| Compound | Space group | Method | Elastic modulus (E) [GPa] |
|---|---|---|---|
| MgSr2Sb2 | P42/nmc, #137 | ML-r2SCAN+rVV10 | 56 |
| Cs3GaSe3 | P21/c, #14 | ML-r2SCAN+rVV10 | 16.9 |
| Na2ZnTiO4 | Pc, #7 | ML-DFT-r2SCAN | 69 |
| Mn2Cu6PSe3S4 | Cmm2, #35 | ML-r2SCAN+rVV10 | 66 |
| C9H10Sn2S | P-1, #2 | ML-r2SCAN+rVV10 | 14.5 |
| CaHf12PbGe4N6 | P-6, #174 | ML-DFT-r2SCAN | 212 |
| Mg13Ga3 | Amm2, #38 | ML-DFT-r2SCAN | 49.2 |
| Hf3Mg2Cu3Sn | R-3m, #166 | ML-DFT-r2SCAN | 137 |
| Y2Cu6Sn4Mo12AuS13 | R-3, #148 | ML-DFT-r2SCAN | 121 |
| Nb5CuB3 | P63mc, #186 | ML-DFT-r2SCAN | 302 |
| Ni5Zn4 | R-3m, #166 | ML-DFT-r2SCAN | 170 |
| Rb2PbTe3 | P21/m, #11 | ML-r2SCAN+rVV10 | 17.5 |
| CaZnSn2AsAu7 | P21/m, #11 | ML-DFT-r2SCAN | 46.0 |
| WMn8Ru3 | P3m1, #156 | ML-DFT-r2SCAN | 230 |
| Nb3CTe3 | P21/m | ML-DFT-r2SCAN | 98 |
| Cr6Sb4PS12 | I4/m, #87 | ML-DFT-r2SCAN | 82 |